Estimates, from a fitted model

Columns: ML-estimated polycrystalline bulk modulus [gigapascals]; ML-estimated volume per atom [Å³]; ML-estimated melting point [kelvin]; ML-estimated heat conductivity [W m⁻¹ K⁻¹]; ML-estimated elastic modulus [GPa]
Er2Fe3As3Rh3, 140 15.7 1509 4.4 148
Pd0.25Pt0.75Rh, 263 14.3 1978 90 268
ErAsS, 97 19.9 1888 4.3 133
Li3ZnMoF9, 63 10.8 930 2.0 77
Pb5Ir6Se6, 120 21 1472 3.0 137
Pr2MnSeO6, 110 13.7 1526 1.8 112
PrSeI, 32.4 34 1472 0.9 40.9
Al1.1Rh2.9, 217 13.7 1803 23 243